Machine-learned estimates follow: all values approximate what the named method would give, and none is a calculation or measurement. Some random noise has been added.

With exchange and correlation described by surrogate r2SCAN, the work of separation after relaxation for the Os(0001)/β-YF3-type YF3(001) junction incorporating F impurities at 2.3e14 cm⁻² (remark: not checked against measurements) is about 0.8 J m-2.
In this work, the relaxed work of separation for HfO2(101) (tetragonal zirconia type) coated with Nb(110), with 7.4e14 atoms/cm² of P at the boundary (remark: not checked against measurements) at the surrogate r2SCAN level is 0.8 J m-2.
In the case of a layer of Mo(110) on a substrate of pseudobrookite-type Ta3N5(110) with an amount of B equivalent to 0.62 ML sandwiched between them (remark: not checked against measurements), the relaxed adhesion energy (work per area to split the interface, minimized over which surface keeps the impurity) from surrogate r2SCAN is 1.78 J m-2.
Checked the surrogate r2SCAN+rVV10 relaxed work of adhesion for Au(111) in contact with Co-terminated FeSi-type CoSi(111) across an interface containing 3.0 atoms/nm² of O (remark: this method has passed no lab check, and failed one on pairs that react) and got 2.0 J m-2.
Question: For the Sn(100)/Mo-terminated CuAl2-type Mo2B(001) junction incorporating a sheet density of 1.0e15 B atoms per cm² (remark: this method has passed no lab check, and failed one on pairs that react), what is the relaxed separation work in surrogate r2SCAN+rVV10? Answer: 1.92 J m-2.
For reference, the surrogate r2SCAN+rVV10 relaxed work of separation (impurity left on the energetically preferred surface) for a layer of Cd(0001) on a substrate of B-terminated aluminium diboride-type ZrB2(0001) with 1.2e15 F atoms per square centimetre sandwiched between them (remark: this method has passed no lab check, and failed one on pairs that react) is 2.0 J m-2.
The short answer is that the surrogate r2SCAN+rVV10 interfacial work of separation for the Sn(100)/ZrO2(210) (polar orthorhombic hafnia type) junction incorporating S at a dose of 1.0e15 cm^-2 (remark: this method failed a lab check: a work of adhesion's change between two substrates) is about 0.8 J m-2.
Surrogate r2SCAN+rVV10 | Ir(111) on B-type pentoxide-type Nb2O5(110) with 2.7 atoms of S per square nanometre where the two meet (remark: this method failed a lab check: a work of adhesion's change between two substrates) | work of separation (relaxed, with the impurity staying on whichever surface gives the lower energy) | 0.55 J m-2
In surrogate r2SCAN+rVV10, the relaxed interfacial work of separation associated with Cd(0001)/rock salt-type CaO(110) with Cl at 9.7 atoms per nm² between film and substrate (remark: this method failed a lab check: a work of adhesion's change between two substrates) is about 1.59 J m-2.
Based on surrogate r2SCAN+rVV10, the relaxed interfacial work of separation for In(101) deposited over B at a dose of 2.8e14 cm^-2 on rock salt-type VC(110) (remark: this method has passed no lab check, and failed one on pairs that react) is estimated at about 1.6 J m-2.
The surrogate r2SCAN+rVV10 value of the work of adhesion (energy per area to part the interface into relaxed surfaces, leaving the impurity where the energy is lower) for the Sn(100)/SiC(11-20) (4H type) boundary decorated with 7.5e14 atoms/cm² of O (remark: this method failed its lab check) is 3.0 J m-2.
With the surrogate r2SCAN+rVV10 functional, the film-substrate work of separation (including relaxation, with the impurity remaining on the surface where it is more stable) for calcium hexaboride-type YB6(111) covered first with 2.6 atoms/nm² of Cl and then with Sn(100) (remark: this method has passed no lab check, and failed one on pairs that react) works out to about 0.4 J m-2.
In the case of an interface holding 9.0 atoms/nm² of F between Re(0001) and monoclinic tungsten trioxide-type WO3(010) (remark: not checked against measurements), the relaxed separation work (lower of the values for leaving the impurity on the film or on the substrate) from surrogate r2SCAN is about 0.9 J m-2.
[surrogate r2SCAN+rVV10] The relaxed interfacial work of separation for the Nb(110)/C49-type HfSi2(111) boundary decorated with 0.80 ML of H (remark: this method has passed no lab check, and failed one on pairs that react) is 2.94 J m-2.
Evaluating the relaxed separation work (lower of the values for leaving the impurity on the film or on the substrate) for In(101) on MoSi-terminated A15-type Mo3Si(001) with B at an areal density of 9.3 nm^-2 where the two meet (remark: this method has passed no lab check, and failed one on pairs that react) with surrogate r2SCAN+rVV10 gives 1.8 J m-2.
Evaluating the work of separation (relaxed, with the impurity staying on whichever surface gives the lower energy) for W(110) on rhombohedral perovskite-type LaAlO3(11-20) with 7.4e14 C atoms per square centimetre where the two meet (remark: not checked against measurements) with surrogate r2SCAN gives 1.1 J m-2.
Checked the surrogate r2SCAN+rVV10 separation energy per unit area (after relaxation, impurity kept on the side that minimizes the energy) for the TiN(001)/rock salt-type MgO(110) stack with 2.7 atoms of H per square nanometre between the layers (remark: this method failed a lab check: a work of adhesion's change between two substrates) and got 1.4 J m-2.
For a system consisting of an interface holding 3.8 atoms/nm² of H between TiN(001) and CuAl2-type Ni2B(101) (remark: not checked against measurements), the surrogate r2SCAN relaxed adhesion energy (work per area to split the interface, minimized over which surface keeps the impurity) is 1.5 J m-2.
